Q: What does ML-HSE06, on the structure from r2SCAN give for Lu2GeO5 (P21/c)?
A: The electronic dielectric constant is 3.47.

Task: estimate the ML-r2SCAN+rVV10 with HSE06 band edges result for cubic CaS(100) on top of monoclinic Lu2SiO5(20-1).
Answer: valence band offset (CaS relative to Lu2SiO5) 1.98 eV

Q: What does ML-HSE06+SOC give for Al0.3125Ga0.6875As0.0625P0.9375/ZnMgS (56.25% Zn) (substrate: GaAs0.25P0.75(110)) (remark: this method failed a lab check)?
A: The conduction band offset (Zn0.5625Mg0.4375S relative to Al0.3125Ga0.6875As0.0625P0.9375) is 0.08 eV.

Task: estimate the ML-r2SCAN+rVV10 with HSE06 band edges result for a Li interstitial defect in BaSe2 (barium diselenide) (C2/c) (under the most favorable growth conditions for the defect) (remark: further charges may be stable).
Answer: defect formation energy at mid-gap 0.42 eV

Q: What does an ML model of the study of a defect (r2SCAN, against HSE06's band edges) give for interstitial Na in Rb2BaMgTi2O7 (P-43m) (remark: further charges may be stable)?
A: The defect formation energy at mid-gap under the most favorable growth conditions is -0.13 eV.

Task: estimate the ML-r2SCAN with HSE06 band edges result for an O self-interstitial in IrScLaO6 (P-31c) (remark: further charges may be stable).
Answer: charge-state transition level (0/+) referenced to the VBM 0.93 eV

Q: What does ML-r2SCAN give for a dilute Hf solute in Te (Fm-3m)?
A: The solution energy relative to the elemental solute is -2.11 eV.

Q: What does ML-r2SCAN give for a (11-20) slab of TiDyN2 (R-3m)?
A: The vacuum work function is 2.33 eV.